Surrogate-model predictions

According to ML-r²SCAN+rVV10, copper(110) (Fm-3m) on zirconium dihydride (112) (I4/mmm) has a W_sep of 2.47 J/m^2.

At the ML-r²SCAN+rVV10 level, SrAgP(10-12) (P6_3/mmc) on potassium uranate (001) (I4/mmm) shows a W_sep of 0.58 J/m^2.

According to ML-r²SCAN+rVV10, R-3m NaInSe2(10-11) on P-3m1 Ac2O3(01-11) has a W_sep of 1.07 J/m^2.

According to ML-r²SCAN+rVV10, titanium diselenide (0001) (P-3m1) on potassium chloride (100) (Fm-3m) (remark: this method failed a lab check: work of separation) has a W_sep of 0.23 J/m^2.

According to ML-r²SCAN+rVV10, Cmcm CrB(010) on Pmn21 Cu3AsS4(010) (remark: this method failed a lab check: work of separation) has a W_sep of 2.84 J/m^2.

At the ML-r²SCAN+rVV10 level, P63/mmc Na3P(0001) on R-3c Ga2O3(0001) shows a W_sep of 2.37 J/m^2.

According to ML-r²SCAN+rVV10, gold(I) bromide (001) (P4_2/ncm) on scandium(III) sulfide (001) (Fddd) has a W_sep of 0.28 J/m^2.

According to ML-r²SCAN+rVV10, iridium(100) (Fm-3m) on zirconium tritelluride (10-1) (P2_1/m) has a W_sep of 2.77 J/m^2.

According to ML-r²SCAN+rVV10, P6/mmm YGa2(0001) on Fm-3m SrS(100) (remark: this method failed a lab check: work of separation) has a W_sep of 0.75 J/m^2.

At the ML-r²SCAN+rVV10 level, calcium magnesium nitride (0001) (P-3m1) on sodium antimonide (0001) (P6_3/mmc) shows a W_sep of 0.44 J/m^2.

According to ML-r²SCAN+rVV10, barium titanate (210) (P4mm) on cesium azide (110) (I4/mcm) has a W_sep of 0.82 J/m^2.

According to ML-r²SCAN+rVV10, barium orthoplumbate (112) (I4/mmm) on lithium peroxide (0001) (P6_3/mmc) has a W_sep of 0.85 J/m^2.

At the ML-r²SCAN+rVV10 level, Co2MnAl(110) (Fm-3m) on ScPt(110) (Pm-3m) shows a W_sep of 3.28 J/m^2.

At the ML-r²SCAN+rVV10 level, titanium hydride (101) (I4/mmm) on indium monoselenide (0001) (P-6m2) (remark: this method failed a lab check: work of separation) shows a W_sep of 0.28 J/m^2.

According to ML-r²SCAN+rVV10, TmMg(110) (Pm-3m) on MgPd(110) (Pm-3m) has a W_sep of 2.46 J/m^2.

According to ML-r²SCAN+rVV10, ZrNi3(0001) (P6_3/mmc) on SrSn(010) (Cmcm) has a W_sep of 1.75 J/m^2.